Estimated by a model fitted to DFT

Ti (101̄0) on top of hexagonal MoTe₂ (0001) by ML-r2SCAN+rVV10 (remark: this method failed a lab check: work of separation) => interfacial work of separation 1.6 J/m2